Estimated by a model fitted to DFT

Calculations on P4/mbm Hf3Si2(100)/Im-3m tantalum(110) with surrogate r2SCAN+rVV10 yield a work of interfacial separation of 3.82 J m⁻².
With surrogate r2SCAN+rVV10, we obtain for Pbcn BiVO4(010) on P63mc AlN(10-10) a work of interfacial separation of 2.04 J m⁻².
With surrogate r2SCAN+rVV10, we obtain for F-43m boron phosphide (100)/Fm-3m cesium hexachloroplatinate (100) a work of interfacial separation of 0.19 J m⁻².
With surrogate r2SCAN+rVV10, we obtain for I4/mmm indium(110)/P-4m2 AlInAs2(112) [zincblende (110)] (remark: this method failed a lab check: work of separation) a work of interfacial separation of 0.82 J m⁻².
Calculations on Pm-3n Nb3Au(111)/Fm-3m copper(110) with surrogate r2SCAN+rVV10 yield a work of interfacial separation of 4.08 J m⁻².
Calculations on P213 PdGa(100)/Pm-3m ZrIr3(100) with surrogate r2SCAN+rVV10 yield a work of interfacial separation of 3.79 J m⁻².
With surrogate r2SCAN+rVV10, we obtain for I4/mcm Pt3Ge(101)/Cmcm Hf3AlN(001) a work of interfacial separation of 4.45 J m⁻².
Calculations on Fd-3m Ca2Ta2O7(100) on R-3m BaTiF6(10-10) with surrogate r2SCAN+rVV10 yield a work of interfacial separation of 0.77 J m⁻².
With surrogate r2SCAN+rVV10, we obtain for I41/amd tungsten monoboride (112)/Fd-3m Pd13Te3(100) a work of interfacial separation of 3.72 J m⁻².
With surrogate r2SCAN+rVV10, we obtain for P63/mmc titanium(10-10)/Fddd titanium disilicide (111) a work of interfacial separation of 4.03 J m⁻².
Calculations on P63/mmc cadmium(0001)/Fd-3m HfMo2(100) with surrogate r2SCAN+rVV10 yield a work of interfacial separation of 2.83 J m⁻².
With surrogate r2SCAN+rVV10, we obtain for P63mc Ru7B3(10-10)/P42/mnm molybdenum dioxide (100) a work of interfacial separation of 1.84 J m⁻².